# Properties predicted by machine learning (not simulated directly)

Calculations on Be4 Cd1 Se6 Zn1 (Pmmn, No. 59) with ML-HSEsol yield a predicted lowest direct bandgap of 3.31 eV. With ML-r²SCAN+rVV10, we obtain for trigonal HfSe2 (0001) grown on tetragonal SnO2 (110) an interface dipole potential step ΔV of -0.51 eV. Calculations on Co2 Fe1 V1 (R-3m, No. 166) with ML-r²SCAN yield a ρ·λ of 12.5 ×10⁻¹⁶ Ω m². Calculations on Pt8 Sb1 Y2 (Amm2, No. 38) with ML-r²SCAN yield a hyperbolic bandwidth of 0.000 eV. With ML-r²SCAN, we obtain for As1 Ba1 O6 Sb1 (P312, No. 149) a frequency of the strongest IR mode of 496 1/cm. Calculations on Cl4 F2 Na1 V1 (Fm-3m, No. 225) with ML-r²SCAN yield an electron–LO-phonon coupling constant αe of 5.3. Calculations on Al15 Cu4 Ga3 Sn3 Y5 (Cmmm, No. 65) with ML-r²SCAN yield a smallest principal value of unscreened ħω_p of 2.17 eV. Calculations on cubic Co2FeSi (111) on a hexagonal SrP (10-10) substrate with ML-r²SCAN+rVV10 with HSE06 band edges (remark: this method failed a lab check) yield a ΦBp of 0.78 eV. Calculations on Hf1 O5 Sn2 (P6_3/mmc, No. 194) with ML-r²SCAN+U yield a ρ_calc of 6.57 g/cm^3. Calculations on an Ac1 B1 O3(10-1) slab (P2_1/m, No. 11) (from the bulk band edges) with ML-HSE yield a conduction band minimum below the vacuum level of 0.52 eV. Calculations on Mg1 Ta4 Zn2 Zr1 (P4/mmm, No. 123) with ML-r²SCAN yield a reflectance at 633 nm of 57.1 %. Calculations on Br3 Cu4 F21 Ru1 (P-1, No. 2) with ML-r²SCAN yield a separation between the lowest conduction band and the next one of the same spin of 0.11 eV.